VIr3 (110)/Pd5B2 (201) interface
functional: ML-r2SCAN+rVV10
remark: this method failed a lab check
work of separation: 4.33 J/m²